Surrogate-model predictions

Compound & Theory & Remark & Work of separation [J/m²] \\
\hline
MAX-phase Zr2InN(10-10) on top of CsCl-type NdCd(110) & ML-r2SCAN+rVV10 & - & 1.54 \\
rhombohedral NiS(11-20) on top of tetragonal ScPO4(100) & ML-r2SCAN+rVV10 & this method failed a lab check: work of separation & 0.35 \\
Cu(001) on top of V-terminated V3Si(111) & ML-r2SCAN+rVV10 & this method has passed no lab check, and failed one on pairs that react & 3.55 \\
I4/mmm In(110) on Fd-3m MgIn2S4(100) & ML-r2SCAN+rVV10 & this method failed a lab check: work of separation & 0.84 \\
P63/mmc MnAs(10-10) on I4/mmm Ba2ZrO4(001) & ML-r2SCAN+rVV10 & this method failed a lab check: work of separation & 0.47 \\
R32 Ni3Se2(10-11) on P-3m1 SrMg2As2(10-11) & ML-r2SCAN+rVV10 & this method failed a lab check: work of separation & 0.8 \\
C15 ScNi2(100) on top of cubic ErSb(100) & ML-r2SCAN+rVV10 & - & 2.2 \\
orthorhombic PtGe2(110) on top of cubic YB12(110) & ML-r2SCAN+rVV10 & - & 2.35 \\
Cr(110) on top of IrO2(110) & ML-r2SCAN+rVV10 & this method has passed no lab check, and failed one on pairs that react & 4.3 \\
cubic Fe(110) on top of tetragonal ScVO4(110) & ML-r2SCAN+rVV10 & this method failed a lab check: work of separation & 1.78 \\
Fe(110) on top of B-terminated AlB2(0001) & ML-r2SCAN+rVV10 & this method has passed no lab check, and failed one on pairs that react & 4.35 \\
fluorite-type NiSi2(110) on top of tetragonal AgAuF4(110) & ML-r2SCAN+rVV10 & this method failed a lab check: work of separation & 1.95 \\
tetragonal Bi2OS2(001) on top of orthorhombic Sb2Se3(100) & ML-r2SCAN+rVV10 & - & 0.28 \\
cubic SrHg(111) on top of tetragonal WSi2(001) & ML-r2SCAN+rVV10 & - & 1.9 \\
L10 NbIr(101) on top of hexagonal Ti(10-11) & ML-r2SCAN+rVV10 & - & 4.6 \\
rock-salt NdS(100) on top of cubic TiN(100) & ML-r2SCAN+rVV10 & - & 0.98 \\
rhombohedral Ti8C5(0001) on top of trigonal SnS2(0001) & ML-r2SCAN+rVV10 & this method failed a lab check: work of separation & 3.98 \\
tetragonal ZrO2(100) on top of cubic K2O(110) & ML-r2SCAN+rVV10 & - & 1.72 \\
fcc Pt(111) on top of cubic TaN(100) & ML-r2SCAN+rVV10 & - & 4.25 \\
C2/m MgV2O6(001) on Fm-3m SnTe(100) & ML-r2SCAN+rVV10 & - & 0.45 \\
P3121 GeO2(10-10) on P2/c GdTaO4(001) & ML-r2SCAN+rVV10 & - & 2.5 \\
NaTl-type LiGa(111) on top of rhombohedral Ga2O3(0001) & ML-r2SCAN+rVV10 & this method failed a lab check: work of separation & 1.93 \\
CoAl(110) on B-ended TiB2(0001) (aluminium diboride structure) & ML-r2SCAN+rVV10 & this method has passed no lab check, and failed one on pairs that react & 4.61 \\
orthorhombic ScGe(001) on top of rock-salt KI(100) & ML-r2SCAN+rVV10 & this method failed a lab check: work of separation & 0.49 \\